Learned estimates of DFT results for known or invented materials (not simulated directly).

ErS/Si (001) interface, with In segregated at the interface
functional: ML-r2SCAN with HSE06 band edges
remark: this method failed a lab check; 4f levels left out
n-type Schottky barrier height: 0.53 eV

TaB on α-Ga2O3(0001)
functional: ML-r2SCAN with HSE06 band edges
remark: this method failed a lab check
n-type Schottky barrier height: 0.22 eV

ZrNi/3C-SiC (110) interface
functional: ML-r2SCAN with HSE06 band edges
remark: this method failed a lab check
n-type Schottky barrier height: 0.56 eV

HfC/SiGe (001) interface
functional: ML-r2SCAN with HSE06 band edges
remark: this method failed a lab check
n-type Schottky barrier height: 0.56 eV

ScAl3 on diamond(001)
functional: ML-r2SCAN with HSE06 band edges
remark: this method failed a lab check
n-type Schottky barrier height: 4.06 eV

Rh$_2$Ge/Si (110) interface
functional: ML-r2SCAN with HSE06 band edges
remark: this method failed a lab check
n-type Schottky barrier height: 0.62 eV

RhGa/c-BN (110) interface
functional: ML-r2SCAN with HSE06 band edges
remark: this method failed a lab check
n-type Schottky barrier height: 2.68 eV

CoSn$_2$/F-terminated diamond (111) interface
functional: ML-r2SCAN with HSE06 band edges
remark: this method failed a lab check
n-type Schottky barrier height: 0.79 eV

PdAs$_2$/InAlAs$_2$ (110) interface
functional: ML-r2SCAN with HSE06 band edges
remark: this method failed a lab check
n-type Schottky barrier height: 0.73 eV

Pt$_2$Ge/c-BN (110) interface
functional: ML-r2SCAN with HSE06 band edges
remark: this method failed a lab check
n-type Schottky barrier height: 2.85 eV

TaAl$_3$/Si (111) interface, with Ga segregated at the interface
functional: ML-r2SCAN with HSE06 band edges
remark: this method failed a lab check
n-type Schottky barrier height: 0.61 eV

ZrOs on Si(001)
functional: ML-r2SCAN with HSE06 band edges
remark: this method failed a lab check
n-type Schottky barrier height: 0.24 eV

V$_3$Ge/6H-SiC (0001) interface
functional: ML-r2SCAN with HSE06 band edges
remark: this method failed a lab check
n-type Schottky barrier height: 0.68 eV

Rh/α-Ga$_2$O$_3$ (0001) interface
functional: ML-r2SCAN with HSE06 band edges
remark: this method failed a lab check
n-type Schottky barrier height: 1.51 eV

Ni$_2$B/CdTe (001) interface
functional: ML-r2SCAN with HSE06 band edges
remark: this method failed a lab check
n-type Schottky barrier height: 0.49 eV

ScNiGa2 on F-terminated diamond(001)
functional: ML-r2SCAN with HSE06 band edges
remark: this method failed a lab check
n-type Schottky barrier height: 0.59 eV

ZrIr$_2$/CdS (10-10) interface
functional: ML-r2SCAN with HSE06 band edges
remark: this method failed a lab check
n-type Schottky barrier height: 0.05 eV

Au$_3$Zn/diamond (110) interface
functional: ML-r2SCAN with HSE06 band edges
remark: this method failed a lab check
n-type Schottky barrier height: 3.96 eV

Y$_2$Au/SiGe (001) interface
functional: ML-r2SCAN with HSE06 band edges
remark: this method failed a lab check
n-type Schottky barrier height: 0.24 eV

Hf$_3$Rh$_5$/6H-SiC (000-1) interface
functional: ML-r2SCAN with HSE06 band edges
remark: this method failed a lab check
n-type Schottky barrier height: 1.08 eV

Ta5Si3 on F-terminated diamond(111)
functional: ML-r2SCAN with HSE06 band edges
remark: this method failed a lab check
n-type Schottky barrier height: 0.79 eV

CuAl/ZnO (0001) interface
functional: ML-r2SCAN with HSE06 band edges
remark: this method failed a lab check
n-type Schottky barrier height: -0.80 eV

Zr$_2$Pd/InAlAs$_2$ (110) interface
functional: ML-r2SCAN with HSE06 band edges
remark: this method failed a lab check
n-type Schottky barrier height: 0.37 eV

Sm/SiGe (001) interface
functional: ML-r2SCAN with HSE06 band edges
remark: this method failed a lab check; 4f levels left out
n-type Schottky barrier height: 0.28 eV